Surrogate-model predictions

Crystal, Symmetry, Case, Functional, Remark, Result
α-Al2O3, -, complex of arsenic substituting for aluminum and substitutional titanium on the aluminum sublattice, ML-estimated HSE06, -, binding energy for As_Al(0) + Ti_Al(+1) → As_Al–Ti_Al(+1) 0.42 eV
4H-SiC, P63mc, Ge_Si-Mo_C complex, ML-HSE06, shallow levels aren't counted, transition level above valence band (+1/0) 2.13 eV